Surrogate-model predictions

P63/mmc Sc2O2S(0001) on R-3 MgPSe3(0001) was studied in ML-r2SCAN+rVV10, where its work of separation equals 0.42 J/m². Na2O(111) (Fm-3m)/GeS2(001) (P21/c) was studied in ML-r2SCAN+rVV10, where its work of separation equals 0.31 J/m². InGaP2(100) (P-4m2) [zincblende (110)]/CaSnO3(001) (Pnma) was studied in ML-r2SCAN+rVV10, where its work of separation equals 1.35 J/m². Within ML-r2SCAN+rVV10, CoSi(100) (P213)/SmRh(100) (Pm-3m) is found to have a work of separation of 3.89 J/m².